Output of a DFT surrogate for real and hypothetical materials (not first-principles results).

Task: estimate the ML-r2SCAN+rVV10 result for triclinic AgVP2S6 in P1, #1.
Answer: hole effective mass mh* 2.7 m0

Task: estimate the ML-r2SCAN+rVV10 result for Pd(111) on CoSi(110) (FeSi structure) (remark: this method failed a lab check).
Answer: W_sep 3.9 J/m^2

Q: What does ML-hybrid DFT (HSE06) give for trigonal Na2CaGeSe4 in P31, #144?
A: The predicted bandgap energy is 2.7 eV.

Q: What does ML-DFT (r2SCAN) give for the amorphous SiO2/HfO2 interface modified by an oxide layer of 75 at.% Nd and 25 at.% Y on a cation basis (remark: a learned potential made the glass; this method failed a lab check; the HfO2 is largely crystalline)?
A: The threshold voltage shift is -0.54 V.

Q: What does ML-DFT (r2SCAN) give for a (100)-oriented tetragonal Sc3Cu4Si6 surface in I4/mmm, #139?
A: The E_surf is 1.6 J/m^2.

Task: estimate the ML-DFT (r2SCAN) result for a pair of Ra_Sc and Sc_Ra antisite defects in orthorhombic RaSc2O4 in Pnma, #62 (charge: 0).
Answer: formation energy of a close antisite pair 3.7 eV

Task: estimate the ML-r2SCAN+rVV10 result for Rb2PtCl6(111) (Fm-3m) with a HoNiSb(110) (F-43m) overlayer (remark: this method failed a lab check).
Answer: W_sep 1.1 J/m^2

Task: estimate the ML-DFT (r2SCAN) result for a (010)-oriented surface of orthorhombic SrBiO(BO3) in Pnma, #62 (from the bulk band edges).
Answer: VBM depth below vacuum 5.7 eV

Q: What does ML-DFT (r2SCAN) give for monoclinic ordered Sr1.5Ca1.5Ag3Au in C2/m, #12?
A: The B0 is 40 GPa.

Task: estimate the ML model of the study of adsorption in HSE06 (starting from r2SCAN's structures) result for a (100)-oriented cubic NiPo surface in F-43m, #216.
Answer: HSE06-calculated sulfur adsorption energy ΔE_S 0.1 eV

Task: estimate the ML-r2SCAN+rVV10 with HSE06 band edges result for CdTe(110) (F-43m)/TiO2(100) (P42/mnm).
Answer: ΔEv (CdTe relative to TiO2) 2.6 eV

Task: estimate the ML-DFT (r2SCAN) result for a (110)-oriented triclinic MnVTe4 surface in P-1, #2.
Answer: vacuum work function 5.1 eV

Task: estimate the ML-DD-RSH-CAM result for a Si-for-Hf substitution (Si(Hf)) in rhombohedral Mg4HfN4 in R-3m, #166 (remark: further charges may be stable).
Answer: (+/0) CTL above the VBM 0.6 eV

Q: What does ML-r2SCAN with hybrid band edges give for amorphous Ta0.7La0.3O1.34N0.57 on InGaAs2 (remark: a learned potential made the glass; this method failed a lab check)?
A: The ΔEc (Ta0.7La0.3O1.34N0.57 relative to InGaAs2) is 1.8 eV.

Q: What does ML-r2SCAN+rVV10 give for Ba6Pu2AlGa3Bi16 in Pc?
A: The formation energy is -0.6 eV per atom.

Task: estimate the ML-r2SCAN with HSE06 band edges result for the HfAl3/AlP(001) interface (remark: this method failed a lab check).
Answer: barrier height ΦBn 0.5 eV

Q: What does ML-HSE06 + SOC give for the GaAsSb (81.25% Sb)/Cd0.375Mg0.625S0.3125Se0.6875 heterojunction, (001) orientation, at the in-plane lattice constant of InP (remark: this method failed a lab check)?
A: The ΔEc (Cd0.375Mg0.625S0.3125Se0.6875 relative to GaAs0.1875Sb0.8125) is -0.1 eV.

Q: What does ML-r2SCAN+U give for tetragonal ZnMoF5 in I-4, #82 (T = 300 K)?
A: The isotope-pure lattice thermal conductivity (LTC) is 2.5 W/mK.

Q: What does ML-r2SCAN+rVV10 with HSE06 band edges give for RuGa2(001) (Fddd)/NaHoS2(0001) (R-3m) (remark: 4f levels left out)?
A: The ΔEv (RuGa2 relative to NaHoS2) is 1.4 eV.

Q: What does ML-DFT (r2SCAN) give for Zr3Ga on top of HfSiO4 (remark: a learned potential made the glass; this method failed a lab check)?
A: The EWF is 3.9 eV.

Task: estimate the ML-DFT (r2SCAN) result for amorphous Mg70Hf16Zr14 oxide (remark: a learned potential made the glass).
Answer: static relative permittivity 14

Q: What does ML-r2SCAN+rVV10 give for triclinic C14H8Sb4S6 in P-1, #2?
A: The me* is 1.2 m0.

Task: estimate the ML-DFT (r2SCAN) result for amorphous Si57Te43 (remark: a learned potential made the glass).
Answer: static relative permittivity 12

Q: What does ML-DFT (r2SCAN) give for monoclinic Sc2O2(O2) in C2/m, #12 (T = 300 K)?
A: The isotope-pure lattice thermal conductivity (LTC) is 24 W/mK.